Estimates, from a fitted model

Columns: ML-estimated bandgap [electronvolts]; ML-estimated bulk modulus [GPa]
Bi13S16.32Se0.68Br3: 1.16 34
calcium dioxide (CaO2): 5.22 110
Tl4Ge5Sb8Se24: 1.24 25
AlAs0.41Sb0.59: 1.65 65
Ba2As1.48Sb0.52Se5: 1.35 30
ZnIn2Se2.71Te1.29: 1.72 35
PrAs0.8TeH0.2Se2: 1.02 39
Al0.1In0.9As: 0.62 61
CaMg1.72Zn0.28N2: 2.96 100
Ir0.5Ta0.5O2: 2.05 260
Cd0.98Ca0.02O: 2.59 150
K6Cd3Cl10: 4.58 20
Lu4P2O11 [P-1, #2]: 6.88 150
In2GeSe0.7Te2.3: 0.69 31
Mn2W3O8: 1.67 160
Gd2HgSe4: 1.42 60